{"compound": "AlV6Ni4Ge5", "space_group": "P21/c", "system": "(100) slab", "method": "ML-DFT (r2SCAN)", "specific surface energy [J m⁻²]": 1.90}
{"compound": "TlTi3S6", "space_group": "P-31m", "system": "(0001) slab", "method": "ML-DFT (r2SCAN)", "specific surface energy [J m⁻²]": 0.10}
{"compound": "Sc2CO", "space_group": "I41/amd", "system": "(001) slab", "method": "ML-DFT (r2SCAN)", "specific surface energy [J m⁻²]": 1.31}
{"compound": "Nb3Al", "space_group": "Pm-3n", "system": "(111) slab", "method": "ML-r2SCAN+rVV10", "specific surface energy [J m⁻²]": 2.40}
{"compound": "Ti4Mn3Rh", "space_group": "Pmmm", "system": "(001) slab", "method": "ML-DFT (r2SCAN)", "specific surface energy [J m⁻²]": 1.99}
{"compound": "Ca2Ge2As3P", "space_group": "C2", "system": "(101) slab", "method": "ML-DFT (PBEsol)", "specific surface energy [J m⁻²]": 0.59}
{"compound": "V12Cu13Sb9P2", "space_group": "I4mm", "system": "(110) slab", "method": "ML-DFT (r2SCAN)", "specific surface energy [J m⁻²]": 1.14}
{"compound": "LiCu5B12O24", "space_group": "I-4", "system": "(101) slab", "method": "ML-DFT (r2SCAN)", "specific surface energy [J m⁻²]": 0.98}
{"compound": "Bi2Te2O9", "space_group": "Fdd2", "system": "(111) slab", "method": "ML-r2SCAN+rVV10", "specific surface energy [J m⁻²]": 1.01}
{"compound": "LiNdSn2O6", "space_group": "Pmc21", "system": "(130) slab", "method": "ML-DFT (r2SCAN)", "specific surface energy [J m⁻²]": 1.45}
{"compound": "BeAlAsTe", "space_group": "P3m1", "system": "(11-20) slab", "method": "ML-r2SCAN+rVV10", "specific surface energy [J m⁻²]": 0.69}
{"compound": "Y6In2O", "space_group": "P-3m1", "system": "(01-12) surface", "method": "ML-DFT (r2SCAN)", "specific surface energy [J m⁻²]": 1.01}